Predictions of a model fitted to DFT (not simulated directly).

We ran ML-PBEsol on LaIrIn$_{2}$ in Cmcm and found that its density is 10 g/cm³.
When ErTa$_{3}$Nb$_{3}$N$_{8}$ in P$\bar{6}$2m is calculated with ML-r2SCAN, the density is 11 g/cm³.
When MgSc$_{6}$Ga$_{19}$AgPt$_{4}$ in Immm is calculated with ML-r2SCAN, the density is 7.8 g/cm³.
We ran ML-HSE06 on GdScGaAlO6 in P-1 and found that its density is 6.2 g/cm³.
We ran ML-r2SCAN+U on SrAgO$_{2}$ in R$\bar{3}$m and found that its density is 5.3 g/cm³.
We ran ML-r2SCAN+D4 on LiH20N20 in P2/m and found that its density is 1.4 g/cm³.
We ran ML-r2SCAN on Ba3CdSb2O9 in P63/m and found that its density is 6.5 g/cm³.
We ran ML-r2SCAN on Y$_{4}$Mn$_{2}$Cr$_{10}$Ga$_{3}$Ru in Ibam and found that its density is 6.3 g/cm³.
When KNb$_{6}$S$_{8}$ in P$\bar{6}$ is calculated with ML-r2SCAN, the density is 5.1 g/cm³.
We ran ML-r2SCAN on Ti$_{31}$SiN$_{32}$ in Pm$\bar{3}$m and found that its density is 5.3 g/cm³.
We ran ML-r2SCAN on ZnVSi in I4/mmm and found that its density is 5.6 g/cm³.
When CoGaIO6 in I-42d is calculated with ML-r2SCAN, the density is 5.9 g/cm³.
We ran ML-r2SCAN+rVV10 on CaSnSb2 in I4/mcm and found that its density is 5.7 g/cm³.
When Sb$_{2}$CTeS in P3m1 is calculated with ML-r2SCAN+rVV10, the density is 5.6 g/cm³.
When MnAu$_{8}$Ga$_{2}$ in C2/m is calculated with ML-r2SCAN, the density is 15 g/cm³.
When Ca$_{8}$InTl$_{7}$F$_{40}$ in P$\bar{1}$ is calculated with ML-r2SCAN+U, the density is 5.5 g/cm³.